formula & symmetry & case & theory & result \\
\hline
Ag(111) [Fm-3m] on a Bi$_2$MgO$_6$(100) [P4$_2$/mnm] substrate & - & - & ML-r2SCAN+rVV10 & interface dipole barrier -2.6 eV \\
Mg$_3$NiPt$_2$ & Cmmm & - & ML-r2SCAN & ρ·λ 12 ×10⁻¹⁶ Ω m² \\
LaY$_2$Se$_3$ & Immm & - & ML-r2SCAN & D$_{calc}$ 6.0 g/cm^3 \\
Sr$_6$IrPt & Amm2 & - & ML-r2SCAN+rVV10 & reflectivity for light of wavelength 633 nm 52 % \\
CaMnAsH & P4/nmm & - & ML-r2SCAN shifted to the HSE06 gap & α$_{direct}$ at λ = 589 nm 7 per μm \\
ScRuPdAl & Pmmm & - & ML-r2SCAN & reflectivity for light of wavelength 650 nm 54 % \\
Ca$_3$LaMnCrO$_8$ & Amm2 & at 300 kelvin & ML-r2SCAN+U & lattice thermal conductivity κ$_l$ in the c direction 5 W/(m K) \\
Zr$_2$La$_4$Bi$_3$N$_2$ & I4/mmm & - & ML-r2SCAN+rVV10 & imaginary dielectric function ε$_2$ (interband only) at 0.5 eV 29 \\
C$_{10}$H$_9$ClN$_2$O$_4$ & P2$_1$ & - & ML-r2SCAN+rVV10 shifted to the HSE06 gap & long-wavelength Δn 0.3 \\
Mn$_2$Pd$_3$Pt & Cmmm & - & ML-r2SCAN & VLT (10 nm film) 16 % \\
Ba$_3$HgTa$_2$O$_9$ & P-3m1 & - & ML-r2SCAN + spin-orbit coupling & CB spin-splitting coefficient α 0.000 eV Å \\
Mg$_3$CuAl$_3$Bi$_2$ & P-62m & - & ML-r2SCAN & reflectivity for light of wavelength 450 nm 65 % \\
CaCu$_2$Sn$_2$ & I4/mmm & - & ML-r2SCAN & C$_{11}$ 110 GPa \\
Ca$_2$Ag$_2$Sn & P4/mbm & - & ML-r2SCAN & percentage of solar radiation absorbed by an opaque slab 35 % \\
HfVAl$_2$ & P4/mmm & - & ML-r2SCAN & atomisation energy per atom 4.9 eV atom⁻¹ \\
Li2CdSiSe4 & I-42m & - & ML-r2SCAN & electron effective mass along c 0.28 m0 \\
MgSr$_3$O$_4$ & Cmmm & at 300 kelvin & ML-r2SCAN & isochoric heat capacity per unit volume 2.4 MJ/(m³ K) \\
K3Sr3GaAs4 & P63mc & - & ML-r2SCAN+rVV10 and r2SCAN & Fröhlich polaron coupling constant for holes 1.4 \\
SnY3O2N2 & P4/mmm & - & ML-r2SCAN & tensile modulus 173 GPa \\
ordered HfGe$_{0.125}$Si$_{0.875}$ & P-1 & - & ML-r2SCAN & C$_{13}$ 90 GPa \\
AuPd$_2$PtSi$_2$ & Pmc2$_1$ & - & ML-r2SCAN & width of the photon-energy range with hyperbolic dispersion 0.00 eV \\
ordered KSrAs$_{0.5}$P$_{0.5}$ & P4mm & - & ML-r2SCAN + spin-orbit coupling & k-linear spin-splitting coefficient of the valence band 0.084 eV Å \\
orthorhombic perovskite lanthanum chromium oxide & - & - & ML-r2SCAN+U+rVV10 & D$_{calc}$ 6.7 g/cm^3 \\
ZnCrO4 & Cmcm & at 300 K & ML-r2SCAN & median group speed of heat-conducting phonon modes 2.9 km s⁻¹ \\
K$_2$Co$_2$Cl$_7$ & Imma & - & ML-r2SCAN+U+rVV10 & magnetization 0.08 T \\
Cr7Si3 & P63mc & - & ML-r2SCAN & atomisation energy per atom 3.9 eV atom⁻¹ \\
TlAgMo$_2$O$_8$ & I-4m2 & - & ML-r2SCAN & average ħω_LO 38 meV \\
Ba$_2$Fe$_6$As$_3$ & P-62m & - & ML-r2SCAN & ε$_2$ at 633 nm 15 \\
BaYPdPt$_2$ & Immm & - & ML-r2SCAN & imaginary dielectric function ε$_2$ (interband only) at 0.75 eV 22 \\
La$_2$Sc$_7$In$_3$Rh$_5$ & C2/m & - & ML-r2SCAN & reflectivity for light of wavelength 550 nm 48 % \\
CsV$_2$BeC & P4/mmm & - & ML-r2SCAN & ρ·λ 31 ×10⁻¹⁶ Ω m² \\
Rh$_2$CaZn$_6$ & P6/mmm & - & ML-r2SCAN & imaginary dielectric function ε$_2$ (interband only) at 2 eV 11 \\